Estimated by a model fitted to DFT

At the ML-predicted HSE06 level, the first-neighbour pair formed by Sr substituting for Hf and the As_O substitutional defect in monoclinic HfO2 (P21/c) shows a defect-pair binding energy for As_O(+3) + Sr_Hf(-2) → As_O–Sr_Hf(+1) of 2.28 eV.